1. Ga2Al2Si (I4/mmm): ML-r²SCAN Young's modulus 54 GPa
2. Zr4Pd3NiLa2 (P-4m2): ML-r²SCAN reflectance (550 nm) 53.2 %
3. Y2Te2Se (Pbcn): ML-r2SCAN+rVV10 net magnetic moment 0.000 μB per atom
4. ordered Hf0.5Zr0.5Ni2Ge (I4/mmm): ML-r²SCAN permittivity at 633 nm (ε2) 21.2